Formula, Space group, System, Theory, Remark, Result
amorphous As11Ga8Ge12Se56S13, -, -, an ML model of a learned potential, -, ρ 3.96 g/cc
Cl4 Ni1 Zn1, "Cmmm, No. 65", -, ML-hybrid DFT (HSE06), -, clamped-ion dielectric permittivity ε(∞) 3.50
"Si–Al–Y–O glass (15.2 at.% Si, 14 at.% Al, 7.8 at.% Y and 63 at.% O)", -, -, ML-hybrid DFT (HSE06), a learned potential made the glass, estimated E_gap (incl. tail states) 5.66 eV
monolayer GeS on Os(0001), -, -, ML-r²SCAN+rVV10 with HSE06 band edges, this method failed a lab check, E_c − E_F at the interface 0.92 eV
Mg1 O10 Si4 Sr1, "P4/ncc, No. 130", -, ML-hybrid DFT (HSE06), -, estimated bandgap 6.34 eV
Ca2 O6 Sb1 Y1(10-11) slab, "R3, No. 146", from the bulk band edges, ML-hybrid DFT (HSE06), -, IP 5.73 eV
FeCo(110)/ε-GaSe(0001) interface, -, -, ML-r²SCAN+rVV10 with HSE06 band edges, this method failed a lab check, E_c − E_F at the interface 0.61 eV
Ga2 K2 Mg3, "R-3m, No. 166", -, ML-r²SCAN+rVV10, -, shear modulus μ 11.2 GPa
"Sb5Si3 deposited on Si(111), with segregated Ca", -, -, ML-DFT (r2SCAN), -, interfacial energy 0.21 J/m2
amorphous In63Co37 oxide, -, -, ML-r²SCAN+rVV10, a learned potential made the glass, elastic modulus 106 GPa
"Al–B–O–N glass (27.8 at.% Al, 13.7 at.% B, 50.9 at.% O and 7.6 at.% N)", -, -, ML-r²SCAN+rVV10, a learned potential made the glass, energy of formation -2.72 eV/atom
monolayer ZrS2 on a Ni(111) electrode, -, -, ML-r²SCAN+rVV10, -, unrelaxed work of separation W_sep 1.60 J/m2
Hf3 Na6 Np1 O10 P1, "P1, No. 1", -, ML-hybrid DFT (HSE06), -, estimated bandgap 2.50 eV
NbB deposited on CdS(0001), -, -, ML-r²SCAN with HSE06 band edges, this method failed a lab check, E_c − E_F at the interface -0.10 eV
Fe3 Mo6 O25 V3, "C2/c, No. 15", -, ML-r²SCAN+U, -, m_h* 13.9 m_0
crystalline ZrAlN2 on amorphous HfO2 with 2 O/nm² between them, -, -, ML-DFT (r2SCAN), a learned potential made the glass; this method failed a lab check, eWF 3.47 eV
"InGaP (81.25% In)/InAlAs (87.5% In) interface, (001) orientation, at the in-plane lattice constant of InP", -, -, ML-HSE06 + spin-orbit coupling, this method failed a lab check, valence-band edge of the first layer above that of the second layer -0.42 eV
Zn0.8Ca0.2O deposited on 4H-SiC, -, -, ML-r²SCAN with hybrid band edges, a learned potential made the glass; this method failed a lab check, conduction-edge offset (insulator relative to the semiconductor) -1.69 eV
GeS2, P21/c, Ga on Ge's site, ML-r²SCAN+rVV10 with HSE06 band edges, further charges may be stable, charge-state transition level (+1/0) referenced to the VBM 0.59 eV
O4 Sc1 Y1, "Cm, No. 8", fluorine replacing oxygen, ML-r²SCAN with HSE06 band edges, further charges may be stable, acceptor ionization energy (0/-1) 1.97 eV
Ca2BN, P-3m1, -, ML-r²SCAN+rVV10, -, formation energy -0.82 eV/atom
ZnFe2O4, Cmcm, (100) surface, ML-r²SCAN+U, -, surface formation energy 1.31 J/m2
Cr1 Ga2 Ni2, "P2/m, No. 10", -, ML-DFT (r2SCAN), -, estimated bandgap 0.00 eV
Pd2Ga deposited on AlP(001), -, -, ML-DFT (r2SCAN), -, interfacial energy 0.91 J/m2
"MgZnO (31.25% Mg)/InGaN (6.25% In) interface, (0001) orientation, at the in-plane lattice constant of GaN", -, -, ML-HSE06 + spin-orbit coupling, this method failed a lab check, conduction-band edge of the second layer above that of the first layer -0.25 eV
Ba5La3Sb6, P21, -, ML-hybrid DFT (HSE06), -, estimated bandgap 0.00 eV
S7 Sc3 Y2, "C2/m, No. 12", -, ML-DFT (r2SCAN), -, formation energy -2.29 eV/atom
MgCuO2, Cmcm, "(010) surface, from the bulk band edges", ML-DFT (r2SCAN), -, IP 4.46 eV
"AlAsSb (87.5% Sb)/InAsP (31.25% P) interface, (110) orientation, at the in-plane lattice constant of InP", -, -, ML-HSE06 + spin-orbit coupling, this method failed a lab check, conduction-band edge of the second layer above that of the first layer -0.71 eV
Pm-3m CuAu3(111) on P42/mnm SnO2(101), -, -, ML-r²SCAN+rVV10, this method failed a lab check, work of separation 1.39 J/m2
Al2 Ca1 Te4(311) slab, "Fd-3m, No. 227", -, ML-r²SCAN+rVV10, -, IP 5.21 eV
Ti5Ga2Sn2, Cmce, -, ML-DFT (r2SCAN), -, plasma frequency ω_p 1.85 eV